Compound; Space group; Functional; Reflectance at 650 nm [%]
IrPd2Al4; R-3m; ML-r²SCAN; 55.0
tetragonal scandium zinc germanide (ScZnGe2); P4/nmm; ML-r²SCAN; 55.0
orthorhombic Pu-Co-Al compound PuCoAl; Amm2; ML-r²SCAN; 57.1
cubic Y4Zr3Al3ZnAg4; P-43m; ML-r²SCAN; 55.5